Estimates, from a fitted model

For each compound: ML-estimated Youngs modulus [GPa]; ML-estimated Debye temperature [K]; ML-estimated volume modulus [GPa]; ML-estimated heat conductivity [W/(cm K)]
LiMn3GaGe4: 127 370 82 0.051
Fe0.37Bi0.63 intermetallic: 62 159 58 0.045
MnGaSi2: 199 515 129 0.11
Ti0.16Nb0.84C (titanium niobium carbide): 501 810 292 0.40
Ga4Rb3Te3Cl9: 20.0 154 14.2 0.0067
Ti0.11W0.89C (titanium tungsten carbide): 591 642 382 0.37
CeCr0.9V0.1Sb3 (cerium chromium vanadium antimonide): 87 217 78 0.024
Zr2GeC: 233 471 167 0.26
CuCr intermetallic: 175 426 135 0.53
O6Mn7: 143 496 143 0.070
Pb2Ga3Rb9Cs4O13: 35.5 185 34.6 0.0059
ZrN0.9118P0.0282: 382 560 228 0.58
CuMo intermetallic: 229 409 204 0.61
Nb0.97V0.03C: 476 780 299 0.51
Fe4Gd6Ge6O27: 178 486 153 0.038
Nb0.21Zr0.79 intermetallic: 64 190 97 0.13